Machine-learning estimates, not calculations

Task: estimate the ML-estimated r²SCAN+rVV10 result for the cubic Cu(100)/cubic Ni$_3$Si(111) interface.
Answer: work of separation 3.66 J/m²

Task: estimate the ML-estimated r²SCAN+rVV10 result for the hexagonal Ru(0001)/cubic HfRu(100) interface.
Answer: work of separation 5.16 J/m²

Q: What does ML-estimated r²SCAN+rVV10 give for the hexagonal HfB$_2$(10$\bar{1}$1)/cubic VN(100) interface?
A: The work of separation is 2.91 J/m².

Task: estimate the ML-estimated r²SCAN+rVV10 result for Pm-3m Ti3AlN(111) on Fd-3m C(111) (remark: this method failed a lab check: work of separation).
Answer: work of separation 6.21 J/m²

Q: What does ML-estimated r²SCAN+rVV10 give for the cubic Ag(111)/monoclinic SrBi$_2$O$_4$(100) interface (remark: this method failed a lab check: work of separation)?
A: The work of separation is 0.56 J/m².

Q: What does ML-estimated r²SCAN+rVV10 give for the orthorhombic Si$_2$CN$_4$(100)/cubic Na$_2$Se(111) interface?
A: The work of separation is 0.63 J/m².

Task: estimate the ML-estimated r²SCAN+rVV10 result for the hexagonal Ti$_3$SiC$_2$(0001)/cubic ThTe(111) interface.
Answer: work of separation 3.23 J/m²

Task: estimate the ML-estimated r²SCAN+rVV10 result for the cubic YZn(100)/W(100) (Pm$\bar{3}$n) interface.
Answer: work of separation 4.26 J/m²

Q: What does ML-estimated r²SCAN+rVV10 give for the hexagonal Sc$_5$Ge$_3$(10$\bar{1}$0)/trigonal La$_2$O$_2$Se(01$\bar{1}$1) interface (remark: this method failed a lab check: work of separation)?
A: The work of separation is 1.51 J/m².

Task: estimate the ML-estimated r²SCAN+rVV10 result for I-42m V3S(100) on Fm-3m BaS(100) (remark: this method failed a lab check: work of separation).
Answer: work of separation 1.45 J/m²

Q: What does ML-estimated r²SCAN+rVV10 give for the tetragonal Nb$_3$Si(100)/tetragonal CuAl$_2$(101) interface?
A: The work of separation is 3.44 J/m².

Task: estimate the ML-estimated r²SCAN+rVV10 result for the hexagonal Cr$_2$AlC(10$\bar{1}$0)/cubic Ag(110) interface.
Answer: work of separation 1.77 J/m²

Task: estimate the ML-estimated r²SCAN+rVV10 result for the hexagonal Ti$_2$AlC(0001)/cubic FeRh(110) interface.
Answer: work of separation 4.38 J/m²

Q: What does ML-estimated r²SCAN+rVV10 give for the cubic TaC(100)/cubic LuRh$_2$(100) interface?
A: The work of separation is 3.3 J/m².

Q: What does ML-estimated r²SCAN+rVV10 give for Fm-3m Co2FeAl(110) on Cmcm Pd3Te2(010)?
A: The work of separation is 2.64 J/m².

Q: What does ML-estimated r²SCAN+rVV10 give for the tetragonal Cr$_5$B$_3$(001)/tetragonal Cu$_2$CdSnS$_4$(001) interface (remark: this method failed a lab check: work of separation)?
A: The work of separation is 3.41 J/m².

Q: What does ML-estimated r²SCAN+rVV10 give for the hexagonal Mo$_2$GaC(0001)/cubic NdHg(110) interface?
A: The work of separation is 3.19 J/m².

Q: What does ML-estimated r²SCAN+rVV10 give for the cubic RbAu(110)/tetragonal BiOBr(001) interface?
A: The work of separation is 0.37 J/m².

Q: What does ML-estimated r²SCAN+rVV10 give for P-31m CdAs2O6(10-10) on P4/nmm BaHI(001)?
A: The work of separation is 0.54 J/m².

Q: What does ML-estimated r²SCAN+rVV10 give for the cubic YZn(100)/cubic HfO$_2$(111) interface (remark: this method failed a lab check: work of separation)?
A: The work of separation is 1.59 J/m².

Q: What does ML-estimated r²SCAN+rVV10 give for Fm-3m KF(100) on Pnma LaFeO3(100)?
A: The work of separation is 0.52 J/m².

Q: What does ML-estimated r²SCAN+rVV10 give for the cubic TmIn$_3$(100)/tetragonal NbAs(101) interface?
A: The work of separation is 2.33 J/m².

Q: What does ML-estimated r²SCAN+rVV10 give for P4/nmm BaHCl(001) on Pmn21 AgCu2PS4(010)?
A: The work of separation is 0.32 J/m².

Task: estimate the ML-estimated r²SCAN+rVV10 result for P-3m1 Ag2BaS2(10-11) on P-3m1 SrMg2Sb2(0001).
Answer: work of separation 0.82 J/m²

Task: estimate the ML-estimated r²SCAN+rVV10 result for the cubic MgAu(100)/cubic CoGa(110) interface.
Answer: work of separation 2.49 J/m²

Q: What does ML-estimated r²SCAN+rVV10 give for the orthorhombic Cu$_2$SnTe$_3$(101)/tetragonal TiGa$_3$(001) interface?
A: The work of separation is 1.58 J/m².

Q: What does ML-estimated r²SCAN+rVV10 give for the cubic MgPd(110)/rhombohedral TlBiTe$_2$(01$\bar{1}$2) interface (remark: this method failed a lab check: work of separation)?
A: The work of separation is 1.18 J/m².

Task: estimate the ML-estimated r²SCAN+rVV10 result for the hexagonal Be(0001)/cubic SrTe(100) interface (remark: this method failed a lab check: work of separation).
Answer: work of separation 0.66 J/m²

Q: What does ML-estimated r²SCAN+rVV10 give for the cubic V$_3$Si(110)/orthorhombic Ag$_2$SiO$_3$(010) interface (remark: this method failed a lab check: work of separation)?
A: The work of separation is 3.21 J/m².

Task: estimate the ML-estimated r²SCAN+rVV10 result for Pm-3m ZrIr3(100) on Pm-3m TiRu(100).
Answer: work of separation 6.16 J/m²

Task: estimate the ML-estimated r²SCAN+rVV10 result for the hexagonal Ni$_3$N(0001)/cubic HoS(100) interface.
Answer: work of separation 2.47 J/m²

Task: estimate the ML-estimated r²SCAN+rVV10 result for the tetragonal Nb$_5$Se$_4$(100)/rhombohedral MgCN$_2$(01$\bar{1}$2) interface (remark: this method failed a lab check: work of separation).
Answer: work of separation 0.18 J/m²